Neural-network predictions for real and hypothetical materials:

At the ML-r2SCAN level, CsZr4CN10O4 in P21 shows a static relative permittivity of 13.
At the ML-r2SCAN, with HSE06's ε∞ level, orthorhombic V2Mn3O8 in Pmn21 shows a static relative permittivity of 14.
According to ML-r2SCAN and r2SCAN+rVV10, orthorhombic Ba2Sc2Se5 in Pnna has a static relative permittivity of 16.
According to ML-r2SCAN, monoclinic C8H14O4 in P21/c has a static relative permittivity of 3.6.